# Approximate values from a learned model for possibly hypothetical materials (not calculations)

Li2MgF4 in Pbam was studied in ML-r2SCAN+rVV10, where its direction-averaged phonon thermal conductivity of the isotopically pure crystal at 300 K from the Boltzmann transport equation with r2SCAN equals 4 W/m·K.
orthorhombic RbVO(PO4) in P2_12_12_1 (calculated at 300 K) was studied in ML-r2SCAN+U, where its κL (isotopically pure) equals 1.1 W/m·K.
trigonal ordered CdTe0.8S0.2 in P3m1 (calculated at 300 K) was studied in ML-r2SCAN+rVV10, where its κL (isotopically pure) equals 2.6 W/m·K.
Within ML-r2SCAN meta-GGA, trigonal CaGa2ON2 in P3m1 (temperature: 300) is found to have a direction-averaged phonon thermal conductivity of the isotopically pure crystal at 300 K from the Boltzmann transport equation with r2SCAN of 38 W/m·K.
Within ML-r2SCAN meta-GGA, Mg2H16C11 in Pnma (at 300 K) is found to have a κL (isotopically pure) of 2.6 W/m·K.
orthorhombic ordered Ba0.35Sr0.6Ca0.05O in Cmmm (calculated at 300 K) was studied in ML-r2SCAN meta-GGA, where its κL (isotopically pure) equals 2.6 W/m·K.
orthorhombic Co2NbO5 in Pna2_1 (calculated at 300 K) was studied in ML-r2SCAN+U, where its κL (isotopically pure) equals 5 W/m·K.
Within ML-r2SCAN meta-GGA, monoclinic CaAs2O6 in C2/m is found to have a direction-averaged phonon thermal conductivity of the isotopically pure crystal at 300 K from the Boltzmann transport equation with r2SCAN of 16 W/m·K.
Within ML-r2SCAN meta-GGA, monoclinic CaAsF5 in P2_1/c is found to have a direction-averaged phonon thermal conductivity of the isotopically pure crystal at 300 K from the Boltzmann transport equation with r2SCAN of 1.3 W/m·K.
Within ML-r2SCAN meta-GGA, triclinic Ba3TbAlMoO9 in P1 (calculated at 300 K) is found to have a κL (isotopically pure) of 1.6 W/m·K.
Within ML-r2SCAN meta-GGA, monoclinic ordered ZnTiSb0.5As1.5 in C2 (calculated at 300 K) is found to have a κL (isotopically pure) of 7 W/m·K.
monoclinic Na2Si7As6 in P2_1/m (temperature: 300) was studied in ML-r2SCAN+rVV10, where its direction-averaged phonon thermal conductivity of the isotopically pure crystal at 300 K from the Boltzmann transport equation with r2SCAN equals 2.0 W/m·K.